# Machine-learning estimates for known or invented materials (not calculations)

compound & space group & method & result \\
\hline
Y₂InGa₂AgSn & R-3m & ML-r2SCAN & daylight through a 10 nm film 19.0 % \\
ScZrTe₂ & P4mm & ML-r²SCAN+rVV10 & Young's modulus 103 GPa \\